Crystal & Space group & System & Theory & Remark & Result \\
\hline
amorphous In14S52Te34 & - & - & ML-r²SCAN+rVV10 & a learned potential made the glass & density 4.4 g/cm³ \\
Te-Ge-Ag glass (37 at.% Ge and 8 at.% Ag, balance Te) & - & - & ML-r²SCAN with HSE06's shift & a learned potential made the glass; this method failed a lab check & estimated Tauc gap 0.3 eV \\
Co13Cu7Pd & C2/m, #12 & - & ML-r2SCAN & - & bulk modulus 190 GPa \\
Te & R-3, #148 & O at a substitutional site (OTe), in the growth that favours it most & ML-r²SCAN+rVV10 with HSE06 band edges & further charges may be stable & formation energy with Fermi level in mid gap 1.3 eV \\
SrCaFeSbO6(011) surface & P21, #4 & - & ML-r2SCAN & - & surface energy 1.3 J/m² \\
Ba2Tl2Te3 & C2/m, #12 & - & ML-r²SCAN+rVV10 & - & mean lattice thermal conductivity with one isotope of each element at 300 K by the Boltzmann equation in r2SCAN 0.7 W/(m K) \\
FrCa2NbPBr7 & P-1, #2 & - & ML-r²SCAN+rVV10 & - & estimated band gap 1.1 eV \\
Fm-3m LiI(100) on Im-3m Nb(110) & - & - & ML-r²SCAN+rVV10 & this method failed a lab check & work of separation 1.0 J/m² \\